Q: What does ML-r²SCAN give for amorphous SiO₂/HfO₂ with a mixed-oxide dipole layer (50% Ge, 50% Y, 10.9×10¹⁴ cations/cm²) (remark: a learned potential made the glass; this method failed a lab check; the HfO2 is largely crystalline)?
A: The V_t shift is -0.190 V.

Task: estimate the ML-r²SCAN result for Ni₅Al₂TaY₂ in P4/mmm.
Answer: plasma energy ħω_p 3.73 eV

Q: What does ML-HSE give for the Bi₂BeO₆(11-20) surface in P-31m (from the bulk band edges)?
A: The ionization energy is 8.81 eV.

Q: What does ML-r²SCAN give for Ag alloyed with Bi (T = 600 K)?
A: The GB segregation free energy is -0.33 eV.

Q: What does ML-r2SCAN+U give for NbCoBa₂O₆ in Fm-3m?
A: The m_e* is 1.06 m_0.

Q: What does ML-r2SCAN with hybrid band edges give for the P₀.₇Sr₀.₃O₂.₀₅/1L WS₂ interface (remark: a learned potential made the glass; this method failed a lab check)?
A: The conduction band offset (P₀.₇Sr₀.₃O₂.₀₅ relative to WS₂) is 3.02 eV.

Task: estimate the ML-r²SCAN result for cubic antiperovskite Mg₃SbN.
Answer: shear modulus of elasticity 70 GPa

Q: What does ML-r2SCAN+rVV10 give for ZnY₈Sb₃Te₄ in R-3m?
A: The plasma energy ħω_p is 2.73 eV.

Q: What does ML-r²SCAN give for the largely disordered Zr₃Pt–HfO₂ interface (remark: a learned potential made the glass; this method failed a lab check)?
A: The effective gate work function φ_m,eff is 3.56 eV.

Q: What does an ML model of a dielectric-dependent hybrid + spin-orbit coupling give for SrSnO₃/BaₓSr₁₋ₓHfO₃ (x = 0.5) on Ba₀.₅Pb₀.₅Hf₀.₇₅Sn₀.₂₅O₃(001) (remark: this method failed a lab check)?
A: The valence band offset (SrSnO₃ relative to Ba₀.₅Sr₀.₅HfO₃) is -0.12 eV.

Task: estimate the ML-r2SCAN+rVV10 result for amorphous Hf₀.₆₄Ta₀.₂Ge₀.₁₆O₂.₁ (remark: a learned potential made the glass).
Answer: dens. 8.26 g/cm³

Q: What does ML-r²SCAN give for PtSrAs in P-6m2?
A: The K_0 is 82 GPa.

Task: estimate the ML-r2SCAN+rVV10 result for BiCs₄F₇ in C2/m.
Answer: hole mass 6.2 m_0

Task: estimate the ML-r²SCAN result for Mo₃Ca₂O₈ in R3c.
Answer: m_e* 11.0 m_0

Task: estimate the ML-r²SCAN result for Ti₅Rb₂P₂O₁₄ in Cmcm.
Answer: hole mass 8.1 m_0

Task: estimate the ML-r2SCANh result for TaBaLaBeO₆ in P2₁2₁2.
Answer: total (electronic + ionic) dielectric constant 30.9

Task: estimate the ML-HSE06 + spin-orbit coupling result for In0.8125Al0.125Ga0.0625As/Al0.875Ga0.125As0.125Sb0.875 on GaSb(001) (remark: this method failed a lab check).
Answer: valence band offset (In₀.₈₁₂₅Al₀.₁₂₅Ga₀.₀₆₂₅As relative to Al₀.₈₇₅Ga₀.₁₂₅As₀.₁₂₅Sb₀.₈₇₅) -0.18 eV

Q: What does ML-r²SCAN give for Ru₄Tc₈V₅Al₆Mn in I4/mmm?
A: The K_0 is 234 GPa.

Q: What does ML-r2SCAN+rVV10 with HSE06 band edges give for the Au(111) (Fm-3m)/La₃TaO₇(001) (Cmcm) interface (remark: this method failed a lab check)?
A: The electron Schottky barrier is 2.81 eV.

Q: What does ML-RPBE give for the Ni₄Ti₃Cr(0001) surface in R-3m?
A: The RPBE adsorption energy of H is -0.44 eV.

Q: What does ML-r²SCAN give for the LaLiC(110) surface in F-43m?
A: The surface energy γ is 0.73 J m⁻².

Task: estimate the ML-r2SCAN+rVV10 with HSE06 band edges result for interstitial S in MoSeS in P-6m2 (in the growth that favours it most) (remark: further charges may be stable).
Answer: energy of defect formation with the Fermi level at the gap centre 3.39 eV

Q: What does ML-GGA-PBEsol give for the CrLa₂N₃(010) surface in C2/c?
A: The vacuum work function is 2.09 eV.

Task: estimate the ML-r2SCAN+rVV10 result for amorphous Hf50Ge39Al11 oxide (remark: a learned potential made the glass).
Answer: formation energy relative to the pure elements -2.86 eV/atom